Every entry in this file is a machine-learned estimate of what the listed functional would return, not a calculated or measured result. Some random noise has been added.

This section concerns magnesium on a host lattice site sitting between the YZn film and the Si (110) surface (remark: an idealized interface), whose segregation energy (minimum dopant energy over interface sites minus its energy within the semiconductor) in ML-predicted r²SCAN is -3.3 eV.
Question: For an extra oxygen atom between lattice sites where Sn (white tin) meets SiGe (001) (remark: an idealized interface), what is the interface segregation energy (referenced to the dopant inside the semiconductor, negative if the best interface site attracts it) in ML-predicted r²SCAN? Answer: -0.4 eV.
As for substitutional zinc where Mo₃Ge meets Si (001) (remark: an idealized interface), the dopant segregation energy (best interface site relative to the semiconductor interior, negative if the interface is preferred) with ML-predicted r²SCAN comes out at about -1.7 eV.
With the ML-predicted r²SCAN functional, the interface segregation energy (referenced to the dopant inside the semiconductor, negative if the best interface site attracts it) for substitutional beryllium on the Si site placed at the Au₂Ga-on-Si (001) interface (remark: an idealized interface) works out to -1.4 eV.
Method: ML-predicted r²SCAN; property: best-site segregation energy (interface minus semiconductor interior); structure: the SrGe/Si (110) heterointerface hosting interstitial zirconium (remark: an idealized interface); value: -1.1 eV.
According to ML-predicted r²SCAN, the segregation energy (final minus initial energy as the dopant leaves the semiconductor interior for the best interface site) for a single niobium interstitial at the interface that Si (001) forms with amorphous Zr₀.₆Tm₀.₄O₁.₅₄N₀.₁₇ (remark: an idealized interface; a learned potential made the glass) equals -8.0 eV.
The ML-predicted r²SCAN value of the segregation energy per dopant atom for one iron atom in an interstitial position located at the SiGe (001)/NiGa boundary (remark: an idealized interface) is -2.6 eV.
According to ML-predicted r²SCAN, the bulk-to-interface transfer energy (dopant energy at the best interface site minus that in the semiconductor) for beryllium on a host lattice site at the interface of Si (001) with an overlayer of PtGe (remark: an idealized interface) equals -1.9 eV.
With exchange and correlation described by ML-predicted r²SCAN, the segregation energy (energy change on moving the dopant from inside the semiconductor to its most stable interface site) for the nickel interstitial at the boundary between Ge (001) and a film of amorphous AlLaO₃ (remark: an idealized interface; a learned potential made the glass) is -1.1 eV.
Applied to the In_Si substitutional defect at the interface between RhSi and SiGe (110) (remark: an idealized interface), ML-predicted r²SCAN gives the interface segregation energy (lowest-energy interface site minus semiconductor bulk site) as -1.5 eV.
